Surrogate-model predictions

Compound; Symmetry; Case; Method; Neutral complex dissociation energy [eV]
4H-SiC; P63mc; Ge_C-Cu_i complex; estimated HSE06; 0.27